A fitted model's guesses for real and hypothetical materials (not calculations)

ML-DFT-HSE06 gives monoclinic CsCaCdCl5 (C2/c) an estimated Eg^dir of 5.52 eV.

ML-DFT-r2SCAN predicts that monoclinic AuSiAs (C2) (300 K) has a lattice part of the thermal conductivity along c of 29.9 W/(m·K).

ML-DFT-r2SCAN predicts that tetragonal NbRh3Al2 (P4/mmm) has a Poisson's ratio σ of 0.273.

ML-r2SCAN with HSE06 band edges gives an interstitial H atom in monoclinic bismuth pyrotitanate (C2/m) (in the growth limit that most favours this defect) (remark: further charges may be stable) a formation energy at the VBM for charge state -1 of 4.45 eV.

ML-r2SCAN+rVV10 gives RbNaAg6Br8 (Cmcm) an electron density-of-states effective mass of 0.31 m_e.

ML-DFT-r2SCAN predicts that rhombohedral Zn2InSiP4 (R32) has an elastic modulus c33 of 126 GPa.

ML-HSEsol gives orthorhombic Zn4SbI5 (Immm) a volume of 32.9 Å^3/atom.

ML-r2SCAN+rVV10 predicts that rhombohedral RbSn3SbTe5 (R3m) has an ab-plane hole mass of 0.33 m_e.

ML-DFT-r2SCAN gives hexagonal Ti6Si2B (P-62m) an elastic modulus c11 of 308 GPa.

ML-r2SCAN with spin–orbit coupling predicts that Ge12H9ClN2O4 (P-1) has a spin-splitting parameter α of the valence band of 0.0000 eV Å.

ML-r2SCAN+rVV10 gives tetragonal Pb4BiSb5 (I4/mmm) a T_vis of a 10 nm film of 15.5 %.

ML-DFT-r2SCAN gives TiRuAlGe (P63mc) a longitudinal sound velocity of 5.97 km s⁻¹.

ML-DFT-r2SCAN gives hexagonal Sc2TiSnTe4S2 (P63/mcm) an optical dielectric constant (imaginary part, 633 nm) of 10.8.

ML-DFT-r2SCAN gives monoclinic Ag2ZnGeSeS3 (Cm) a volume of 22.2 Å^3/atom.

ML-DFT-r2SCAN predicts that CaSn2 (P4/nmm) has a T_vis of a 10 nm film of 27.0 %.

ML-DFT-r2SCAN gives Y3Pt2AuGa3 (P-62m) an interband contribution to ε2 at 0.5 eV of 24.5.